Surrogate-model predictions for materials that may not exist:

Crystal	Symmetry	Case	Functional	Work function Φ [eV]
(101)-oriented HfZr4Fe2N7 surface	C2/m	-	ML-r²SCAN	2.7
(0001)-oriented MgIn4 surface	P-3m1	-	ML-r²SCAN	3.9
CdBiSb	C2	(100) surface	ML-r2SCAN+rVV10	4.3
(100)-oriented SrFeN2 surface	P21/c	-	ML-r2SCAN+D4	2.1